Values estimated by a neural network for known or invented materials (not calculations):

Calculations on YNiSc4 [Cmcm] with ML-r²SCAN yield a plasma energy of 2.0 eV.

Calculations on Fe2Pt [I4/mmm] with ML-r²SCAN yield an intraband plasma energy at the r2SCAN level of 6.7 eV.

Calculations on Mo5N4 [Pmm2] with ML-r²SCAN yield a plasma energy of 3.8 eV.

Calculations on Y5CoRh4 [P4/mmm] with ML-r²SCAN yield a plasma energy of 3.5 eV.

Calculations on PdRh5Sb2 [Cmmm] with ML-r²SCAN yield a plasma energy of 3.2 eV.

Calculations on TiMnGaC [P-6m2] with ML-r²SCAN yield a plasma energy of 2.9 eV.

With ML-r²SCAN, we obtain for LaMg11Mn3AlCd [I4/mmm] a plasma energy of 2.9 eV.

Calculations on Mn20Co59 [I-4] with ML-r²SCAN yield a plasma energy of 3.5 eV.

With ML-r²SCAN, we obtain for PdNbNi6 [P-6m2] a plasma energy of 2.9 eV.

With ML-r²SCAN, we obtain for Mn3VFe2 [P4/mmm] a plasma energy of 3.8 eV.

With ML-r²SCAN, we obtain for Ba3NiAg8 [R3m] a plasma energy of 2.9 eV.

With ML-r²SCAN, we obtain for Al12Au3Zn [P4/mmm] a plasma energy of 7.1 eV.

Calculations on Ti2Zn6Ir2Pt4Rh [C2/m] with ML-r²SCAN yield a plasma energy of 3.6 eV.

Calculations on Ca3Pd4Bi2 [C2/m] with ML-r²SCAN yield a plasma energy of 3.2 eV.

Calculations on CaZnAl [P4_2/mmc] with ML-r²SCAN yield a plasma energy of 4.9 eV.

With ML-r²SCAN, we obtain for Ca2Ga6Tl3 [P-62m] a plasma energy of 3.7 eV.